non-crystalline Si0.11As0.26Te0.51Se0.12; ML-r²SCAN+D3 (remark: a learned potential made the glass); formation energy 0.03 eV/atom
La3Sn7/GaN(000-1) metal-semiconductor junction; ML-DFT (r2SCAN); interface energy 0.97 J/m²
Al2IrO5 (P21/c); ML-DFT (r2SCAN); shear modulus 117 GPa
non-crystalline indium tantalum oxynitride (Ta/(In+Ta) = 0.17, N/(N+O) = 0.7); ML-r²SCAN+rVV10 (remark: a learned potential made the glass); Young's modulus 106 GPa
InTa2KCs4F18 (No. 1), (010) surface; ML-r²SCAN+U+rVV10; surface energy 0.26 J/m2
HfN(100)/1L SnO junction; ML-r²SCAN+rVV10; unrelaxed work of separation 1.18 J/m²
ThLi2K2S4 (No. 12), vacant lithium site (VLi); ML-r²SCAN with HSE06 band edges (remark: further charges may be stable); transition level above valence band (0/-1) 0.85 eV
Fe3Zn2Mn2O11 (No. 132); ML-DFT (r2SCAN) (remark: without LO-TO splitting); highest zone-center phonon frequency 726 cm-1
Ru2AgCu2Y10La (No. 99); ML-DFT (r2SCAN); formation energy -0.19 eV/atom
non-crystalline Nb0.85Ti0.15O2.43; ML-r²SCAN with HSE06's shift (remark: a learned potential made the glass; this method failed a lab check); estimated Tauc gap 4.12 eV
Y2Ac2RuHg2 (C2/m), neutral Ru vacancy, Ru-rich; ML-DFT (r2SCAN); formation energy 0.88 eV
CdFe5Sc6 (No. 65), (132) surface; ML-DFT (r2SCAN); surface energy 1.33 J/m2
CaFe2SiP (I4mm); ML-DFT (r2SCAN); formation energy -0.58 eV/atom
Rh2Tl3RbSe4 (No. 15); ML-r²SCAN+rVV10; mean electron effective mass 0.63 m_e
PdCaHf2 (No. 123); ML-DFT (r2SCAN); plasma frequency 3.70 eV
WAs2O7 (P1); ML-hybrid DFT (HSE06); electronic permittivity 3.57